Machine-learning estimates, not calculations

C-type Y2O3, Zn occupying one Y site directly beside Ge on the Y sublattice by ML-HSE06 (remark: shallow levels aren't counted) → +1/0 level, VBM-referenced 1.06 eV
Al2O3 (C2/m), N_int with charge +3, θ-phase by surrogate HSE06 → migration energy 1.24 eV
baddeleyite (ZrO2), C on O's site next to Cu on Zr's site by ML-HSE06 (remark: shallow levels aren't counted) → +2/+1 thermodynamic level (from VBM) 2.61 eV
monoclinic HfO2 (P21/c), Na_Hf-Sc_Hf complex by surrogate HSE06 → association energy for Na_Hf(+1) + Sc_Hf(-1) → Na_Hf–Sc_Hf(0) 0.72 eV
hafnon, HfSiO4, Sb_Hf substitutional defect and one Lu atom in place of a host Si atom on neighbouring sites by surrogate HSE06 → fixed-charge binding energy (q = +2) 0.14 eV
wurtzite GaN, Cd_Ga-W_Ga pair by ML-predicted HSE06 → binding energy for all-neutral constituents 3.09 eV
crystalline InGaZnO4, with Ga and Zn ordered in rows, I on O's site next to Zn on In's site by estimated HSE06 → charge-conserving binding energy for I_O(+3) + Zn_In(+1) → I_O–Zn_In(+4) 1.65 eV
β-Si3N4, complex of an Al_Si substitution and Ga replacing a Si atom by ML-predicted HSE06 (remark: shallow levels aren't counted) → transition level above valence band (-1/-2) 1.53 eV
periclase (MgO), nearest-neighbor pair of a C_i interstitial and Se on the O site by ML-predicted HSE06 → binding energy (positive if they attract) (Fermi level at mid-gap) 0.4 eV
Si2N2O (Cmc21), C hopping via vacancies, orthorhombic, on N's site, paired with a vacancy of N, charge 0 by surrogate r2SCAN → kinetic barrier to long-range diffusion 4.51 eV
Ge (Fd-3m), vacancy-mediated Mn diffusion, diamond-cubic, on Ge's site, paired with a vacancy of Ge, charge +2 by estimated HSE06 → migration enthalpy 1.22 eV
hexagonal BN, Hf_B-Na_i complex by ML-predicted HSE06 (remark: shallow levels aren't counted) → ε(+1/0) referenced to the valence band edge 3.16 eV
4H-SiC, F-on-C substitution and a single Al atom replacing Si on neighbouring sites by ML-HSE06 → reaction energy gain for Al_Si(-1) + F_C(+3) → Al_Si–F_C(+2) 2.29 eV
monoclinic Ga2O3, Be_Ga-Mo_Ga complex by ML-predicted HSE06 (remark: shallow levels aren't counted) → +2/+1 level relative to the VBM 1.79 eV
α-quartz SiO2 (P3221), vacancy of Si next to interstitial Na by estimated HSE06 → complex binding energy for total charge -1 3.93 eV
zinc-blende InP, C at an interstitial site as a nearest neighbour of one Cr atom in an interstitial position by estimated HSE06 → binding energy (positive if they attract) (between neutral defects) 1.38 eV
Si-I, vanadium interstitial complexed with the Na interstitial by ML-estimated HSE06 (remark: shallow levels aren't counted) → (2+/1+) charge transition level above the VBM 0.57 eV
C (Fd-3m), Al_C-W_C complex by surrogate HSE06 → charge-conserving binding energy for Al_C(-1) + W_C(0) → Al_C–W_C(-1) 0.11 eV
wurtzite AlN, nearest-neighbour pair of the Ca_Al substitutional defect and a single O interstitial by estimated HSE06 (remark: shallow levels aren't counted) → ε(-1/-3) above the valence band maximum 3.64 eV
wurtzite ZnO, Ag_Zn-Mo_Zn complex by ML-predicted HSE06 → pair binding energy (Ag_Zn(-1) + Mo_Zn(+2) → Ag_Zn–Mo_Zn(+1)) 1.05 eV
zinc-blende ZnS, interstitial As atom [+1] by ML-predicted r2SCAN → migration barrier 0.83 eV
Hf0.5Zr0.5O2 in hafnia's polar orthorhombic form, with Hf and Zr in alternate (001) planes, In on the Hf sublattice directly beside one W atom in place of a host Hf atom by estimated HSE06 → binding energy when E_F lies at the host's own trapped hole's level 0.06 eV
bixbyite In2O3 (Ia-3), substitutional Ge on the In site as a nearest neighbour of Mn substituting for In by ML-HSE06 → complex binding energy, Ge_In(+1) + Mn_In(+2) → Ge_In–Mn_In(+3) -0.49 eV
2H-WS2 (P63/mmc), nearest-neighbour configuration of an extra Li atom between lattice sites and one C atom in an interstitial position by ML-estimated HSE06 → association energy for C_i(0) + Li_i(+1) → C_i–Li_i(+1) 0.6 eV